Machine-learning estimates, not calculations

CdF2 (111) [Fm-3m] deposited on Bi4O7 (010) [P-1] was studied in estimated r²SCAN+rVV10, where its W_sep equals 0.61 J/m².
P-6m2 TaN(11-20) on I-42d AgGaTe2(101) was studied in estimated r²SCAN+rVV10 (remark: this method failed a lab check: work of separation), where its W_sep equals 1.74 J/m².